| Compound | Symmetry | System | Method | Remark | Result |
|---|---|---|---|---|---|
| I4_1/amd HfSiO4(110) grown on P-3m1 Ba5Ta4O15(0001) | - | - | ML-r2SCAN+rVV10 with HSE06 band edges | - | VBO (HfSiO4 − Ba5Ta4O15) -2.47 eV |
| EuSi2–Ge(001) interface | - | - | ML-r2SCAN with HSE06 band edges | this method failed a lab check | ΦBn 0.46 eV |
| triclinic zinc titanium tungsten oxide Zn3Ti4W3O20 | P-1, No. 2 | - | ML-r2SCANh | without LO-TO splitting | maximum zone-center phonon frequency (no LO-TO splitting) 930 cm^-1 |
| TiCu7SbPt5 | P212121 | - | ML-r²SCAN | - | estimated energy band gap 0.00 eV |
| orthorhombic Ca1 Ga3 Ho1 O1 S6 | Cmm2, No. 35 | (100) surface plane | ML-r²SCAN | - | surface formation energy 0.72 J/m² |
| tetragonal Fe2 Ga3 Ni1 Pd7 Sr2 | P4_2/mmc, No. 131 | - | ML-r²SCAN | - | ρ(300 K) 30.2 uOhm cm |
| trigonal C1 Sb2 Ta2 | P-3m1, No. 164 | - | ML-r²SCAN | - | G 26.4 GPa |
| orthorhombic barium bismuth thallium sulfide Ba2BiTlS5 | Cmc2_1, No. 36 | (010) surface plane | ML-r2SCAN+rVV10 | - | ionization potential 5.69 eV |
| I4/mmm Gd2BiO2(103)/Pm-3m LaAlO3(110) | - | - | ML-r2SCAN+rVV10 | this method failed a lab check | work per unit area to separate the interface into two free surfaces 1.47 J/m² |
| a-Al–O–N (42.5 at.% Al, 44.8 at.% O and 12.6 at.% N) | - | - | ML-r²SCAN | a learned potential made the glass | ΔEf -2.63 eV/atom |
| tetragonal Cl1 Nd1 O1 | P4/nmm, No. 129 | Si-for-Nd substitution | ML-HSE06 | further charges may be stable; 4f levels left out | E(0/-1) - E_VBM 4.00 eV |
| single-layer MoSi2N4 contacted by Cu(111) | - | - | ML-r2SCAN+rVV10 with HSE06 band edges | this method failed a lab check | ΦBn 0.60 eV |
| Pnma GeS(001) grown on I-42d AgAlS2(101), fit 2 | - | - | ML-r2SCAN+rVV10 with HSE06 band edges | - | VBO (GeS − AgAlS2) 0.98 eV |
| tetragonal Ba-Cd-Sn compound BaCd2Sn2 | P4/nmm, No. 129 | (112) surface plane | ML-r²SCAN | - | work function φ 3.73 eV |
| La3In on amorphous ZrO2 | - | - | ML-r²SCAN | a learned potential made the glass; this method failed a lab check | Φm,eff 3.57 eV |
| a-Ga–Hf–B–Y–O (15.4 at.% Ga, 12 at.% Hf, 5.6 at.% B, 4.5 at.% Y and 62.4 at.% O) | - | - | ML-r2SCAN with HSE06's shift | a learned potential made the glass; this method failed a lab check | estimated Tauc gap 5.05 eV |
| amorphous Ca48Co34Cu18 | - | - | ML-r²SCAN | a learned potential made the glass | energy of formation 0.10 eV/atom |
| CuSe2–Si(111) interface | - | - | ML-r2SCAN with HSE06 band edges | this method failed a lab check | ΦBn 0.39 eV |
| Mg5Ga2–AlAs(001) interface | - | - | ML-r²SCAN | - | specific interface energy γi 0.27 J/m² |
| ErPt3 on AlGaN2(0001) | - | - | ML-r2SCAN with HSE06 band edges | this method failed a lab check; 4f levels left out | ΦBn 1.99 eV |
| orthorhombic calcium copper nitride Ca2CuN2 | Immm, No. 71 | - | ML-r²SCAN | - | estimated energy band gap 0.00 eV |
| single-layer α-In2Se3 (octahedral In down) contacted by Al(110) | - | - | ML-r2SCAN+rVV10 | - | unrelaxed work of adhesion 1.70 J/m² |
| single-layer ZrNCl contacted by Cd(10-10) | - | - | ML-r2SCAN+rVV10 with HSE06 band edges | this method failed a lab check | ΦBn 0.16 eV |
| Sc6Ag5Sn | Immm | - | ML-r²SCAN | - | estimated energy band gap 0.00 eV |